Crystal	Symmetry	System	Functional	Remark	Result
a-SiO2–CaO–TiO2–Li2O (55.3 mol% SiO2, 22.3 mol% CaO, 16 mol% TiO2, 6.4 mol% Li2O)	-	-	ML-r²SCAN+rVV10	a learned potential made the glass	density 2.73 g/cm³
RaTiO3/KTaO3 on K0.5Ag0.5NbO3(001)	-	-	an ML model of a dielectric-dependent hybrid with spin–orbit coupling	this method failed a lab check	electron barrier from the first layer into the second 0.18 eV
a-Hf0.98Si0.02O0.6N0.93	-	-	ML-r2SCAN	a learned potential made the glass	static dielectric constant 25.6
CaCu11	I41/amd	(001)-oriented surface	ML-r2SCAN	-	surface energy 1.43 J/m2